Estimated by a model fitted to DFT

Within ML-estimated HSE06, the (Br(O) + V(O)) complex in beta-Ga2O3 (C2/m, #12) is found to have a binding energy E_b (Fermi level at the host's own trapped hole's level, isolated defects minus complex) of -0.3 eV. Within ML-predicted HSE06, interstitial H next to interstitial N in 3C-SiC (F-43m) is found to have a binding energy E_b (neutral defects, isolated defects minus complex) of 3.5 eV.